# Predictions of a model fitted to DFT for materials that may not exist (not first-principles results)

Task: estimate the ML-r2SCAN with HSE06's shift result for amorphous Sb21Ge11Te51Se17 (remark: a learned potential made the glass; this method failed a lab check).
Answer: predicted Tauc gap 0.8 eV

Task: estimate the ML-r2SCAN with HSE06's shift result for Sb6Ge5Te89 glass (remark: a learned potential made the glass; this method failed a lab check).
Answer: predicted Tauc gap 0.5 eV

Q: What does ML-r2SCAN with HSE06's shift give for Ge54As15Sb7Se24 glass (remark: a learned potential made the glass; this method failed a lab check)?
A: The predicted Tauc gap is 0.5 eV.

Q: What does ML-r2SCAN with HSE06's shift give for 67.5In2O3–20.5GeO2–8.5TiO2–3.4Al2O3 glass (mol%) (remark: a learned potential made the glass; this method failed a lab check)?
A: The predicted Tauc gap is 2.5 eV.

Q: What does ML-r2SCAN with HSE06's shift give for 33.3Al2O3–55.1HfO2–11.6La2O3 glass (mol%) (remark: a learned potential made the glass; this method failed a lab check)?
A: The predicted Tauc gap is 5.8 eV.

Task: estimate the ML-r2SCAN with HSE06's shift result for amorphous S90Al10 oxide (remark: a learned potential made the glass; this method failed a lab check).
Answer: predicted Tauc gap 6.5 eV

Q: What does ML-r2SCAN with HSE06's shift give for amorphous Al73Fe27 oxide (remark: a learned potential made the glass; this method failed a lab check)?
A: The predicted Tauc gap is 4.2 eV.

Q: What does ML-r2SCAN with HSE06's shift give for non-crystalline Ge24Si5Bi71 (remark: a learned potential made the glass; this method failed a lab check)?
A: The predicted Tauc gap is 0.7 eV.

Q: What does ML-r2SCAN with HSE06's shift give for amorphous Hf41Mo30Al29 oxide (remark: a learned potential made the glass; this method failed a lab check)?
A: The predicted Tauc gap is 4.0 eV.

Q: What does ML-r2SCAN with HSE06's shift give for amorphous Hf85Si10Al5 oxynitride with 33% N (remark: a learned potential made the glass; this method failed a lab check)?
A: The predicted Tauc gap is 3.7 eV.

Task: estimate the ML-r2SCAN with HSE06's shift result for Al21Ge16Te63 glass (remark: a learned potential made the glass; this method failed a lab check).
Answer: predicted Tauc gap 0.8 eV

Task: estimate the ML-r2SCAN with HSE06's shift result for amorphous Ge74Ni26 oxide (remark: a learned potential made the glass; this method failed a lab check).
Answer: predicted Tauc gap 4.3 eV

Q: What does ML-r2SCAN with HSE06's shift give for 46SrO-43MgO-11CaO glass (mol%) (remark: a learned potential made the glass; this method failed a lab check)?
A: The predicted Tauc gap is 4.0 eV.

Q: What does ML-r2SCAN with HSE06's shift give for 83SiO2–17Na2O glass (mol%) (remark: a learned potential made the glass; this method failed a lab check)?
A: The predicted Tauc gap is 6.1 eV.

Q: What does ML-r2SCAN with HSE06's shift give for 71ZnO–29La2O3 glass (mol%) (remark: a learned potential made the glass; this method failed a lab check)?
A: The predicted Tauc gap is 3.7 eV.

Task: estimate the ML-r2SCAN with HSE06's shift result for 60Ta2O5–24TiO2–16HfO2 glass (mol%) (remark: a learned potential made the glass; this method failed a lab check).
Answer: predicted Tauc gap 4.5 eV

Task: estimate the ML-r2SCAN with HSE06's shift result for 25.4Al2O3–19.6La2O3–34.8ZrO2–20.3SiO2 glass (mol%) (remark: a learned potential made the glass; this method failed a lab check).
Answer: predicted Tauc gap 5.7 eV

Task: estimate the ML-r2SCAN with HSE06's shift result for As10S63Te27 glass (remark: a learned potential made the glass; this method failed a lab check).
Answer: predicted Tauc gap 1.1 eV

Task: estimate the ML-r2SCAN with HSE06's shift result for amorphous Si47Sn22Zr21Ag10 oxide (remark: a learned potential made the glass; this method failed a lab check).
Answer: predicted Tauc gap 4.5 eV

Task: estimate the ML-r2SCAN with HSE06's shift result for amorphous B29Ti26Co24Si21 oxide (remark: a learned potential made the glass; this method failed a lab check).
Answer: predicted Tauc gap 4.4 eV

Task: estimate the ML-r2SCAN with HSE06's shift result for Ge27Sb11Ag25Te37 glass (remark: a learned potential made the glass; this method failed a lab check).
Answer: predicted Tauc gap 0.3 eV

Task: estimate the ML-r2SCAN with HSE06's shift result for amorphous Ni43Zr34La15Al8 oxynitride with 40% N (remark: a learned potential made the glass; this method failed a lab check).
Answer: predicted Tauc gap 3.1 eV

Task: estimate the ML-r2SCAN with HSE06's shift result for Si8Te14Se78 glass (remark: a learned potential made the glass; this method failed a lab check).
Answer: predicted Tauc gap 1.2 eV

Task: estimate the ML-r2SCAN with HSE06's shift result for As11Ge6Sb4Se79 glass (remark: a learned potential made the glass; this method failed a lab check).
Answer: predicted Tauc gap 1.5 eV

Task: estimate the ML-r2SCAN with HSE06's shift result for 84.4HfO2–15.6Nb2O5 glass (mol%) (remark: a learned potential made the glass; this method failed a lab check).
Answer: predicted Tauc gap 4.4 eV

Task: estimate the ML-r2SCAN with HSE06's shift result for 47.1Nb2O5–52.9GeO2 glass (mol%) (remark: a learned potential made the glass; this method failed a lab check).
Answer: predicted Tauc gap 4.4 eV

Task: estimate the ML-r2SCAN with HSE06's shift result for 74.4GeO2–11.1Nb2O5–14.4SiO2 glass (mol%) (remark: a learned potential made the glass; this method failed a lab check).
Answer: predicted Tauc gap 4.9 eV

Task: estimate the ML-r2SCAN with HSE06's shift result for glassy Zr-Si-O-N (cation ratio Zr:Si = 59:41, N/(N+O) = 0.5) (remark: a learned potential made the glass; this method failed a lab check).
Answer: predicted Tauc gap 3.4 eV

Task: estimate the ML-r2SCAN with HSE06's shift result for Ge38Se57Te5 glass (remark: a learned potential made the glass; this method failed a lab check).
Answer: predicted Tauc gap 1.2 eV

Task: estimate the ML-r2SCAN with HSE06's shift result for Hf0.7Si0.3O1.286N0.476 glass (remark: a learned potential made the glass; this method failed a lab check).
Answer: predicted Tauc gap 4.1 eV

Q: What does ML-r2SCAN with HSE06's shift give for amorphous Hf50Al26Ta17Sc7 oxide (remark: a learned potential made the glass; this method failed a lab check)?
A: The predicted Tauc gap is 5.1 eV.

Task: estimate the ML-r2SCAN with HSE06's shift result for Sb51K7Te42 glass (remark: a learned potential made the glass; this method failed a lab check).
Answer: predicted Tauc gap 0.5 eV